Formula  Theory  Unrelaxed separation energy per unit area [J m-2]
GeS monolayer in contact with Pt(110)  ML-r2SCAN+rVV10  3.66